Approximate values from a learned model for possibly hypothetical materials (not first-principles results).

We ran ML-HSE06 with spin–orbit coupling on In0.5625Al0.0625Ga0.375As/Al0.5625Ga0.4375As0.6875P0.3125, pseudomorphic on InP(001) (remark: this method failed a lab check) and found that its hole barrier from the first layer into the second is 0.17 eV.
When monoclinic V3Rh4Ga in Cc, No. 9 is calculated with ML-r²SCAN, the predicted band gap is 0.00 eV.
We ran ML-r²SCAN+rVV10 with HSE06 band edges on HfGeO4(001) covered by Ni(111) and found that its electron barrier is 2.09 eV.
We ran ML-r²SCAN+D3 on amorphous Ge17S79Se4 (remark: a learned potential made the glass) and found that its predicted gap without tail states is 2.38 eV.
When cubic Sr24LaCrB7N26 in Pm-3m, No. 221 is calculated with ML-r²SCAN, the electron effective mass is 0.87 m_e.
We ran ML-r²SCAN on a-ZrO2 with a crystalline Ni3Tc metal gate (remark: a learned potential made the glass; this method failed a lab check) and found that its effective work function is 4.42 eV.
We ran ML-r²SCAN+U on triclinic GeVO(PO4) in P-1, No. 2 and found that its hole mass is 6.6 m_e.
We ran ML-r²SCAN+rVV10 on monoclinic MgSbO2Cl in P21/m, No. 11 and found that its formation energy is -2.03 eV/atom.
We ran ML-r²SCAN with HSE06 band edges on Ru2P deposited on Ge(111) (remark: this method failed a lab check) and found that its electron barrier is 0.57 eV.
We ran ML-r²SCAN on tetragonal Y20GeS40 in P42/n, No. 86 and found that its hole mass is 1.88 m_e.
When orthorhombic YCrB4 in Pbam, No. 55 is calculated with ML-PBEsol, the resistivity at 300 K is 51 μΩ cm.
We ran ML-r²SCAN on the (001) facet of tetragonal Tb2RuAg4Pt2 in I4/mmm, No. 139 and found that its work function is 3.97 eV.
When the (010) surface of Be3MoAs4 in Pmn21 is calculated with ML-r²SCAN+rVV10, the ionization potential is 5.10 eV.
We ran ML-HSE06 on amorphous As53Se47 (remark: a learned potential made the glass) and found that its predicted gap without tail states is 2.05 eV.
We ran ML-r²SCAN with HSE06 band edges on Pd at the Ga position in hexagonal GaP in P63mc, No. 186 (at the chemical potential limit most favorable to the defect) (remark: further charges may be stable) and found that its formation energy with Fermi level in mid gap is 1.91 eV.
When hexagonal Li2Mg4Ga4PtAu2 in P-6m2, No. 187 is calculated with ML-r²SCAN, the formation energy is -0.53 eV/atom.